| Compound | Symmetry | Case | Method | Remark | Result |
|---|---|---|---|---|---|
| KBa₂TcN₄ | Pmmn, #59 | - | ML-r²SCAN | - | hole mass 3.4 m₀ |
| Hf₂CuN | P6₃/mmc, #194 | - | ML-r²SCAN | - | orientation-averaged linear expansion coefficient α(300 K) 8.4 10⁻⁶/K |
| LuNbO4 | C2/m | - | ML-r²SCAN | - | static relative permittivity 15.6 |
| Ba₄Sr₂₄YRu₃O₃₉ | P1, #1 | - | ML-r²SCAN | without LO-TO splitting | highest Γ-point phonon frequency 634 cm-1 |
| PtMgCu | P3 | - | ML-GGA-PBEsol | - | room-temperature resistivity 13.3 uOhm cm |
| higher manganese silicide Mn₄Si₇ | - | Mn and Si on each other's sites, charge: 0 | ML-r²SCAN | - | E_f (close antisite pair) 3.83 eV |
| Ru₃Rh/SiO₂ | - | - | ML-r²SCAN | a learned potential made the glass | unrelaxed interfacial separation energy per unit area 0.79 J/m2 |
| two-layer Mg₂Tl₂Se₅ | - | - | ML-r²SCAN+rVV10 | this method failed a lab check | separation energy per unit area 0.284 J/m2 |